Compound & Symmetry & Case & Method & Remark & Result \\
\hline
Al$_{0.9375}$Ga$_{0.0625}$As$_{0.5625}$P$_{0.4375}$/AlSb$_{0.3125}$P$_{0.6875}$ heterojunction (substrate: Si$_{0.1875}$Ge$_{0.8125}$(001)) & - & - & ML-HSE06+SOC & this method failed a lab check & band offset VBM(Al$_{0.9375}$Ga$_{0.0625}$As$_{0.5625}$P$_{0.4375}$) − VBM(AlP$_{0.6875}$Sb$_{0.3125}$) -0.5 eV \\
Al3Co4Pd2 & P4/mmm & - & ML-r2SCAN & - & compression modulus 170 GPa \\
scandium antimonide on a β-Ga$_{2}$O$_{3}$ (001) substrate & - & - & ML-r2SCAN & - & γ$_{int}$ -2.6 J/m2 \\
Fe1 N1 Na2 O5 & P$\bar{1}$ & - & ML-HSE06 & - & estimated bandgap energy 3.9 eV \\
Mn13Sb6C6O40 & P212121 & - & ML-r²SCAN+U and HSE06 & - & static ε$_{r}$ 11 \\
O8 Sr2 Zr3 & P6$_{3}$mc & - & ML-r²SCANh & without LO-TO splitting & maximum zone-center phonon frequency (no LO-TO splitting) 682 cm⁻¹ \\
CsKAgNbS4 & C2/c & temperature: 300 & ML-r2SCAN & - & κ$_{L}$ (avg., isotopically pure, 300 K, r2SCAN-BTE) 0.4 W/m-K \\
monolayer PtS2 on TiSe2 & - & - & ML-r²SCAN+rVV10 with HSE06 band edges & this method failed a lab check & φ$_{Bn}$ 1.2 eV \\
SiNi14Ca & Amm2 & - & ML-r2SCAN & - & ħω_p 3.5 eV \\
amorphous Ge53Se26Te21 & - & - & ML-r²SCAN+D3 & a learned potential made the glass & estimated bandgap energy with band tails omitted 1.2 eV \\
amorphous Si$_{0.88}$Sc$_{0.12}$O$_{x}$N$_{y}$ (N/(N+O) = 0.29) & - & - & ML-r2SCAN & a learned potential made the glass & energy of formation -2.4 eV atom⁻¹ \\
NASICON-type RbZr$_{2}$(PO$_{4}$)$_{3}$ & - & - & ML-r2SCAN & - & static ε$_{r}$ 10 \\
aluminum phosphide (111)A/gadolinium oxide (110) interface & - & - & ML-r²SCAN+rVV10 with HSE06 band edges & 4f levels left out & band offset VBM(AlP) − VBM(Gd$_{2}$O$_{3}$) 2.9 eV \\
SiZnO$_{3}$ on a gallium nitride substrate & - & - & ML-r²SCAN with hybrid band edges & a learned potential made the glass; this method failed a lab check & band offset CBM(SiZnO$_{3}$) − CBM(GaN) 1.9 eV \\
orthorhombic barium titanate (010)/cubic cadmium selenide (110) interface & - & - & ML-r²SCAN+rVV10 with HSE06 band edges & - & band offset VBM(BaTiO$_{3}$) − VBM(CdSe) -1.8 eV \\
β-Al1.25In0.5Ga0.25O3/β-Al1.5In0.25Ga0.25O3 on β-In0.5Ga1.5O3(001) & - & - & an ML model of a dielectric-dependent hybrid+SOC & this method failed a lab check & band offset VBM(β-Al$_{1.25}$In$_{0.5}$Ga$_{0.25}$O$_{3}$) − VBM(β-Al$_{1.5}$In$_{0.25}$Ga$_{0.25}$O$_{3}$) 0.1 eV \\